ML-HSE06+SOC predicts that the junction between GaP1−xSbx (x = 0.625) and GaAs1−xPx (x = 0.0625), coherently strained to (001)-oriented In0.1875Al0.8125P (remark: this method failed a lab check) has a hole barrier from the first layer into the second layer of 0.8 eV. ML-HSE06+SOC gives the junction between CdS and In0.6875Al0.3125As0.875P0.125, coherently strained to (001)-oriented InP (remark: this method failed a lab check) a hole barrier from the first layer into the second layer of -1.2 eV. ML-HSE06+SOC gives the junction between Si1−xGex (x = 0.71875) and Si0.46875Ge0.46875Sn0.0625, coherently strained to (001)-oriented Si (remark: this method failed a lab check) a hole barrier from the first layer into the second layer of 0.0 eV. ML-HSE06+SOC gives ZnSe/Ge0.9375Sn0.0625 on GaAs(110) (remark: this method failed a lab check) a hole barrier from the first layer into the second layer of -1.7 eV.